| crystal | theory | electron Schottky barrier [eV] |
|---|---|---|
| Sr-terminated SrSnO$_3$ (010) (orthorhombic perovskite type)/Bi (0001) interface | ML-r²SCAN+rVV10 with HSE06 band edges | 1.27 |
| YOF (0001) (rhombohedral oxyfluoride type)/Ag (111) interface | ML-r²SCAN+rVV10 with HSE06 band edges | 3.15 |
| Hf-terminated SrHfO$_3$ (101) (orthorhombic perovskite type)/Sr (001) interface | ML-r²SCAN+rVV10 with HSE06 band edges | 0.75 |
| CaO (001) (rock salt type)/Au (001) interface | ML-r²SCAN+rVV10 with HSE06 band edges | 3.43 |
| Sn-terminated CaSnO$_3$ (010) (orthorhombic perovskite type)/NiAl (110) interface | ML-r²SCAN+rVV10 with HSE06 band edges | 1.05 |
| Ce(001) on HfO2(001) (baddeleyite structure) | ML-r²SCAN+rVV10 with HSE06 band edges | 1.12 |
| In$_2$O$_3$ (0001) (corundum structure)/CoAl (110) interface | ML-r²SCAN+rVV10 with HSE06 band edges | -0.56 |
| MgF$_2$ (101) (rutile type)/Ag (111) interface | ML-r²SCAN+rVV10 with HSE06 band edges | 3.12 |
| LiF (001) (rock salt type)/AgMg (110) interface | ML-r²SCAN+rVV10 with HSE06 band edges | 5.03 |
| La$_2$O$_3$ (0001) (A-type sesquioxide type)/Cu (001) interface | ML-r²SCAN+rVV10 with HSE06 band edges | 2.04 |
| ZrSiO$_4$ (100) (zircon type)/W (110) interface | ML-r²SCAN+rVV10 with HSE06 band edges | 1.95 |
| Hf(0001) on SrF2(110) (fluorite structure) | ML-r²SCAN+rVV10 with HSE06 band edges | 2.34 |
| WO$_3$ (−101) (monoclinic tungsten trioxide type)/Mo (110) interface | ML-r²SCAN+rVV10 with HSE06 band edges | -0.07 |
| Al$_2$SiO$_5$ (101) (andalusite type)/Au (111) interface | ML-r²SCAN+rVV10 with HSE06 band edges | 3.43 |
| Ga$_2$O$_3$ (01−12) (corundum structure)/Ir (001) interface | ML-r²SCAN+rVV10 with HSE06 band edges | 1.60 |
| SrSnO$_3$ (001) (orthorhombic perovskite type)/Co (0001) interface | ML-r²SCAN+rVV10 with HSE06 band edges | 0.19 |
| AlPO$_4$ (10−12) (berlinite type)/Tl (0001) interface | ML-r²SCAN+rVV10 with HSE06 band edges | 2.04 |
| CoAl(110) on CaF2(110) (fluorite structure) | ML-r²SCAN+rVV10 with HSE06 band edges | 3.82 |
| BeAl$_2$O$_4$ (100) (olivine type)/CuAu (101) interface | ML-r²SCAN+rVV10 with HSE06 band edges | 5.48 |
| NaF (110) (rock salt type)/Au (001) interface | ML-r²SCAN+rVV10 with HSE06 band edges | 4.48 |
| MgWO$_4$ (010) (wolframite type)/Fe (110) interface | ML-r²SCAN+rVV10 with HSE06 band edges | 0.57 |
| CuAu(101) on Hf-ended SrHfO3(101) (orthorhombic perovskite structure) | ML-r²SCAN+rVV10 with HSE06 band edges | 2.90 |
| MgWO$_4$ (010) (wolframite type)/W (110) interface | ML-r²SCAN+rVV10 with HSE06 band edges | 0.48 |
| Pt3Sn(111) on SiC(110) (zinc blende structure) | ML-r²SCAN+rVV10 with HSE06 band edges | 0.87 |
| Ru(0001) on Ga2O3(010) (β-gallia structure) | ML-r²SCAN+rVV10 with HSE06 band edges | 1.14 |
| La-terminated La$_2$SiO$_5$ (010) (X1 oxyorthosilicate type)/CuAu (101) interface | ML-r²SCAN+rVV10 with HSE06 band edges | 2.86 |
| InTaO$_4$ (−111) (wolframite type)/Hf (0001) interface | ML-r²SCAN+rVV10 with HSE06 band edges | 1.21 |
| Bi(0001) on In2O3(0001) (corundum structure) | ML-r²SCAN+rVV10 with HSE06 band edges | -0.01 |
| MoO$_3$ (100) (molybdite type)/Ni (111) interface | ML-r²SCAN+rVV10 with HSE06 band edges | 0.36 |
| Cu(001) on SnO2-ended BaSnO3(001) (cubic perovskite structure) | ML-r²SCAN+rVV10 with HSE06 band edges | -0.05 |
| Os(0001) on Al2SiO5(001) (andalusite structure) | ML-r²SCAN+rVV10 with HSE06 band edges | 3.91 |
| Fe(110) on SiC(11−20) (4H structure) | ML-r²SCAN+rVV10 with HSE06 band edges | 1.38 |